Rough figures, taken from calculations and perturbed at random

approximate r2SCAN predicts that migration of interstitial Ag in Al2O3 (R-3c) (corundum, charge +2, unpaired electrons: 1) has a migration barrier (in all three dimensions) of 1.81 eV.
approximate HSE06 gives C on O's site next to C on O's site in monoclinic HfO2 (P21/c) (remark: C_O–C_O(+8) may not be converged; the host may rearrange around C_O–C_O(+8); the host may rearrange around C_O(+6); C_O(+6) may not be converged; a level of C_O–C_O may be missing) a binding energy with the Fermi level at the host's own trapped hole's level of -10 eV.